Learned estimates of DFT results for real and hypothetical materials

We ran ML-r²SCAN+rVV10 with HSE06 band edges on BaF2(110) (Fm-3m) grown on Mg3Sb2(0001) (P-3m1) and found that its valence offset (film less substrate) is -6.63 eV.

We ran ML-r²SCAN+rVV10 on orthorhombic NH4BaVO4·6H2O (Pmn21) and found that its electron effective mass is 23.0 m_e.